Properties predicted by machine learning for real and hypothetical materials (not first-principles results)

Task: estimate the ML-DFT-r2SCAN result for sodium orthoantimonate [#13].
Answer: electron effective mass 0.41 m_e

Task: estimate the ML-DFT-r2SCAN result for Ca4 Hf3 O12 Ti1 [#2].
Answer: hole mass 3.6 m_e

Q: What does ML-r2SCAN+rVV10 give for BL TaTe2 (remark: this method failed a lab check)?
A: The work of separation is 0.413 J/m².

Q: What does ML-r2SCAN+rVV10 give for bilayer TaFeTe4 (remark: this method failed a lab check)?
A: The work of separation is 0.360 J/m².

Task: estimate the ML-DFT-r2SCAN result for amorphous Ta62B17Al13Sc8 (remark: a learned potential made the glass).
Answer: density 12.38 g/cm³

Q: What does ML-DFT-HSE06 give for a missing Bi atom in Ag1 Bi1 O1 Se1 [#129] (remark: further charges may be stable)?
A: The transition level above valence band (+1/0) is 0.16 eV.

Task: estimate the ML-DFT-r2SCAN result for N1 Re2 Zr3 [#213].
Answer: formation energy -0.79 eV/atom

Q: What does ML-DFT-r2SCAN give for glassy 81SiO2–10MgO–9SrO (mol%) (remark: a learned potential made the glass)?
A: The formation energy is -2.96 eV/atom.

Q: What does ML-r2SCAN+U give for C2 Ce1 O6 Tl1 [#15]?
A: The bulk modulus is 61 GPa.

Q: What does ML-DFT-r2SCAN give for Sr4Ca2Ga15Pd2Ru [P4mm]?
A: The bulk modulus is 59 GPa.

Task: estimate the ML-DFT-r2SCAN result for NbPtSi on InP(100).
Answer: interface energy 1.02 J/m²

Q: What does ML-r2SCAN+rVV10 give for O7 Si1 Ta2 [#4]?
A: The hole mass is 4.0 m_e.